Learned estimates of DFT results for known or invented materials (not first-principles results)

With ML-r2SCAN+rVV10 with HSE06 band edges, we obtain for the rhombohedral CaSnF₆(011̄2)/cubic ZnGa₂O₄(100) heterointerface a VBO (CaSnF₆ relative to ZnGa₂O₄) of -2.46 eV.

Calculations on the cubic Mg₂Sn(110)/tetragonal Cu₂CdSnS₄(001) heterointerface with ML-r2SCAN+rVV10 with HSE06 band edges yield a VBO (Mg₂Sn relative to Cu₂CdSnS₄) of 0.98 eV.

Calculations on the cubic LiBr(100)/cubic AgCl(110) heterointerface with ML-r2SCAN+rVV10 with HSE06 band edges yield a VBO (LiBr relative to AgCl) of -0.68 eV.

With ML-r2SCAN+rVV10 with HSE06 band edges, we obtain for Fm-3m LiH(100) on F-43m GaSb(110) a VBO (LiH relative to GaSb) of -1.61 eV.

Calculations on the rhombohedral RbLuO₂(0001)/tetragonal ScVO₄(100) heterointerface with ML-r2SCAN+rVV10 with HSE06 band edges yield a VBO (RbLuO₂ relative to ScVO₄) of 3.11 eV.

With ML-r2SCAN+rVV10 with HSE06 band edges, we obtain for the orthorhombic PdP₂O₆(010)/tetragonal ZnSiAs₂(100) heterointerface a VBO (PdP₂O₆ relative to ZnSiAs₂) of -1.84 eV.

Calculations on the tetragonal BaZrN₂(001)/tetragonal Sr₄As₂O(001) heterointerface with ML-r2SCAN+rVV10 with HSE06 band edges yield a VBO (BaZrN₂ relative to Sr₄As₂O) of -0.59 eV.

With ML-r2SCAN+rVV10 with HSE06 band edges, we obtain for the rhombohedral KYS₂(101̄4)/cubic GaP(110) heterointerface a VBO (KYS₂ relative to GaP) of -1.04 eV.

Calculations on the cubic CsBr(110)/X₁-La₂SiO₅(100) heterointerface with ML-r2SCAN+rVV10 with HSE06 band edges yield a VBO (CsBr relative to La₂SiO₅) of 0.06 eV.

With ML-r2SCAN+rVV10 with HSE06 band edges, we obtain for the cubic CaO(100)/hexagonal LiO(0001) heterointerface a VBO (CaO relative to LiO) of -0.07 eV.

With ML-r2SCAN+rVV10 with HSE06 band edges, we obtain for the β-Lu₂Si₂O₇(110)/TiO₂(100) (P4₂/mnm) heterointerface a VBO (Lu₂Si₂O₇ relative to TiO₂) of -0.46 eV.

With ML-r2SCAN+rVV10 with HSE06 band edges, we obtain for the orthorhombic Zn₂SnO₄(010) [spinel (110)]/orthorhombic GeS(001) heterointerface a VBO (Zn₂SnO₄ relative to GeS) of -2.15 eV.